Surrogate-model predictions

Within estimated r2SCAN+rVV10, F-43m GaAs(111)A on P-3m1 SrMg2Sb2(0001) is found to have a work of separation of 0.93 J/m^2.
Within estimated r2SCAN+rVV10, R3̄m Bi₂Se₃(0001) on a P4₁2₁2 SiO₂(001) substrate is found to have a work of separation of 0.49 J/m^2.
I4₁md NbP(001) on an I4̄2m V₃S(110) substrate was studied in estimated r2SCAN+rVV10, where its work of separation equals 3.82 J/m^2.
I4/mcm Zr₂Ni(110) on an Im3̄m W(110) substrate was studied in estimated r2SCAN+rVV10, where its work of separation equals 4.65 J/m^2.
P6̄m2 TaN(101̄1) on a Pnma Cs₂S(100) substrate was studied in estimated r2SCAN+rVV10 (remark: this method failed a lab check: work of separation), where its work of separation equals 0.46 J/m^2.
Within estimated r2SCAN+rVV10, I4/mmm ZrAl₃(001) on a P31c Ge₃N₄(101̄0) substrate (remark: this method failed a lab check: work of separation) is found to have a work of separation of 2.67 J/m^2.
Cmc2₁ Zn₂PN₃(100) on a Pnma BaBr₂(001) substrate was studied in estimated r2SCAN+rVV10, where its work of separation equals 0.54 J/m^2.
a film of Os(0001) on Mo-terminated MoB₂(0001) (rhombohedral MoB₂ type) was studied in estimated r2SCAN+rVV10 (remark: this method has passed no lab check, and failed one on pairs that react), where its work of separation equals 5.66 J/m^2.
Within estimated r2SCAN+rVV10, P6₃/mmc Tl(101̄1) on a P6₃mc CdSe(101̄0) substrate (remark: this method failed a lab check: work of separation) is found to have a work of separation of 0.53 J/m^2.
Within estimated r2SCAN+rVV10, I4̄ Ni₃P(101) on an I4/mmm Pa(110) substrate is found to have a work of separation of 4.22 J/m^2.
Cmcm ScSi(001) on a P4₂/mnm MgH₂(100) substrate was studied in estimated r2SCAN+rVV10 (remark: this method failed a lab check: work of separation), where its work of separation equals 1.13 J/m^2.
a film of Cr(110) on SnO₂(110) (rutile type) was studied in estimated r2SCAN+rVV10 (remark: this method failed a lab check: a work of adhesion's change between two substrates), where its work of separation equals 2.86 J/m^2.
P-421m BaTe3(100) on P-43m Cu3TaSe4(110) was studied in estimated r2SCAN+rVV10, where its work of separation equals 0.79 J/m^2.
a film of Bi(0001) on Ti-terminated Ti₂AlC(0001) (211 MAX type) was studied in estimated r2SCAN+rVV10 (remark: this method has passed no lab check, and failed one on pairs that react), where its work of separation equals 2.24 J/m^2.
Fm-3m Rh(111) on P4/mmm FePt(001) was studied in estimated r2SCAN+rVV10, where its work of separation equals 5.11 J/m^2.
Within estimated r2SCAN+rVV10, Im3̄m Ir₃Ge₇(110) on a Fm3̄m YPo(100) substrate is found to have a work of separation of 1.74 J/m^2.